Calculated results with some random noise added

Task: estimate the approximate HSE06 result for Y substituting for La beside a Hf atom occupying a La site in hexagonal La2O3.
Answer: (+1/0) level measured from the valence band maximum 4.41 eV

Task: estimate the approximate HSE06 result for N on O's site in bixbyite In2O3.
Answer: location of ε(+4/+3) above the valence band edge 1.12 eV

Q: What does approximate HSE06 give for a N atom occupying an O site in Hf0.5Zr0.5O2 in hafnia's polar orthorhombic form, with Hf and Zr in alternate (001) planes?
A: The ε(+1/-1) referenced to the valence band edge is 1.61 eV.

Q: What does approximate HSE06 give for the N monovacancy next to the Mg_Ga substitutional defect in wurtzite GaN (P63mc)?
A: The thermodynamic +2/0 level above the valence band is 0.92 eV.

Q: What does approximate HSE06 give for a complex of substitutional N on the O site and a vacancy left by a missing O atom at nearest-neighbour separation in rhombohedral LaAlO3?
A: The +2/+1 charge-state transition energy above the VBM is 1.8 eV.

Q: What does approximate HSE06 give for substitutional Mg on the Si sublattice beside substitutional Be on the Si sublattice in 4H-SiC?
A: The transition level above valence band (-2/-3) is 2.46 eV.

Task: estimate the approximate HSE06 result for interstitial H in zinc-blende CdTe.
Answer: E(+1/-1) − E_VBM 1.29 eV

Task: estimate the approximate HSE06 result for N on O's site next to a vacancy of O in monoclinic ZrO2 (P21/c).
Answer: transition level above valence band (0/-1) 4.51 eV

Task: estimate the approximate HSE06 result for a complex of Sn at a site normally held by In and one F atom in an interstitial position at nearest-neighbour separation in crystalline InGaZnO4, with Ga and Zn ordered in rows (remark: Sn_In–F_i(+1) is lower with its parts further apart; the host may rearrange around Sn_In–F_i(+1); Sn_In–F_i(0) is lower with its parts further apart; Sn_In–F_i can rearrange into a lower defect).
Answer: +1/0 level, VBM-referenced 0.5 eV

Q: What does approximate HSE06 give for an extra Cr atom between lattice sites in the first coordination shell of the Zn-on-Si substitution in silicon?
A: The 0/-1 charge-state transition energy above the VBM is 1.18 eV.

Task: estimate the approximate HSE06 result for one Si atom in place of a host B atom as a nearest neighbour of Al on the B sublattice in bulk hexagonal BN.
Answer: 0/-1 thermodynamic level (from VBM) 3.65 eV

Task: estimate the approximate HSE06 result for P at a site normally held by C next to the As-on-C substitution in cubic diamond (C) (remark: As_C–P_C(-1) has rearranged away from the named sites; the host may rearrange around As_C–P_C(-1); As_C–P_C(-2) has rearranged away from the named sites; the host may rearrange around As_C–P_C(-2)).
Answer: thermodynamic charge transition level (-1/-2) from the valence band 5.64 eV

Q: What does approximate HSE06 give for substitutional fluorine on the oxygen sublattice next to an oxygen atom at an interstitial site in ferroelectric orthorhombic HfO2 (remark: the host may rearrange around F_O–O_i(+1); F_O–O_i(-1) has rearranged away from the named sites)?
A: The transition level above valence band (+1/-1) is 1.8 eV.

Task: estimate the approximate HSE06 result for Na on Zn's site next to a vacancy of Zn in zinc-blende ZnS (remark: the host may rearrange around Na_Zn–v_Zn(0); Na_Zn–v_Zn can rearrange into a lower defect).
Answer: energy of the 0/-1 transition above the valence band top 0.37 eV

Q: What does approximate HSE06 give for a complex of C at a site normally held by Si and one Hf atom in place of a host Si atom at nearest-neighbour separation in α-quartz SiO2 (remark: C_Si–Hf_Si(-2) can rearrange into a lower defect; C_Si–Hf_Si(-2) has rearranged away from the named sites; the host may rearrange around C_Si–Hf_Si(-2); C_Si–Hf_Si can rearrange into a lower defect)?
A: The transition level above valence band (0/-2) is 6.83 eV.

Task: estimate the approximate HSE06 result for a vacancy of Se next to a vacancy of Se in zinc-blende ZnSe.
Answer: thermodynamic charge transition level (+2/0) from the valence band 0.94 eV

Task: estimate the approximate HSE06 result for O at an interstitial site paired with Cl substituting for O at nearest-neighbour distance in α-Al2O3 (R-3c) (remark: at or just beyond a band edge in HSE06).
Answer: (-1/-3) level measured from the valence band maximum 8.24 eV

Q: What does approximate HSE06 give for a Cu atom occupying a Zn site beside Al on the Zn site in wurtzite ZnO?
A: The E(+1/0) − E_VBM is 2.49 eV.

Q: What does approximate HSE06 give for Si on Ge's site next to a vacancy of Ge in rutile GeO2 (remark: Si_Ge–v_Ge(-4) may not be converged; Si_Ge–v_Ge can rearrange into a lower defect)?
A: The -3/-4 charge-state transition energy above the VBM is 2.06 eV.

Task: estimate the approximate HSE06 result for the Ti_Si substitutional defect as a nearest neighbour of Mg substituting for Si in β-Si3N4 (remark: the host may rearrange around Mg_Si–Ti_Si(+1)).
Answer: +1/0 ionization level above the VBM 0.38 eV

Task: estimate the approximate HSE06 result for a complex of Cd substituting for In and Mg at an In site in zinc-blende InP (remark: the host may rearrange around Cd_In–Mg_In(0)).
Answer: energy of the 0/-1 transition above the valence band top 0.08 eV

Task: estimate the approximate HSE06 result for a V_N vacancy in w-AlN.
Answer: transition level above valence band (+2/+1) 1.26 eV

Task: estimate the approximate HSE06 result for a Li atom occupying a Be site in wurtzite BeO.
Answer: 0/-1 thermodynamic level (from VBM) 1.53 eV

Q: What does approximate HSE06 give for Si on Sc's site next to interstitial H in cubic Sc2O3 (Ia-3)?
A: The thermodynamic charge transition level (0/-2) from the valence band is 5.5 eV.

Task: estimate the approximate HSE06 result for Ti in place of one Mg atom in rock-salt MgO.
Answer: E(+1/0) − E_VBM 5.17 eV

Q: What does approximate HSE06 give for the Be_Ga-Cu_Ga complex in zinc-blende GaAs?
A: The transition level above valence band (0/-1) is -0.02 eV.

Q: What does approximate HSE06 give for a complex of O substituting for S and a Ti atom occupying a Mo site in 2H-MoS2 (P63/mmc)?
A: The -1/-2 level, VBM-referenced is 0.7 eV.

Q: What does approximate HSE06 give for the nearest-neighbour pair of the P-on-Te substitution and the Te vacancy in zinc-blende ZnTe (remark: the host may rearrange around P_Te–v_Te(-1); P_Te–v_Te can rearrange into a lower defect)?
A: The (+1/-1) level measured from the valence band maximum is 1.66 eV.

Task: estimate the approximate HSE06 result for P substituting for Ge in the first coordination shell of the P-on-Ge substitution in zinc-blende SiGe (F-43m) (an ordered alloy) (remark: P_Ge–P_Ge(0) can rearrange into a lower defect; P_Ge–P_Ge can rearrange into a lower defect).
Answer: transition level for +1/0 relative to the VBM 0.86 eV

Q: What does approximate HSE06 give for N substituting for O and the O vacancy side by side in zircon, ZrSiO4?
A: The (-1/-3) level measured from the valence band maximum is 6.32 eV.

Task: estimate the approximate HSE06 result for S substituting for O paired with substitutional Si on the Ga sublattice in β-Ga2O3 (C2/m) (remark: S_O–Si_Ga(+7) may not be converged; S_O–Si_Ga(+5) has rearranged away from the named sites; S_O–Si_Ga(+5) may not be converged; the host may rearrange around S_O–Si_Ga(+5); the host may rearrange around S_O–Si_Ga(+7)).
Answer: ε(+7/+5) − E_V 0.58 eV

Task: estimate the approximate HSE06 result for Zn replacing a Ga atom paired with a Ga vacancy in 3C-GaP (remark: Zn_Ga–v_Ga(0) can rearrange into a lower defect; the host may rearrange around Zn_Ga–v_Ga(0); Zn_Ga–v_Ga(-1) can rearrange into a lower defect; the host may rearrange around Zn_Ga–v_Ga(-1); Zn_Ga–v_Ga can rearrange into a lower defect).
Answer: thermodynamic 0/-1 level above the valence band 0.99 eV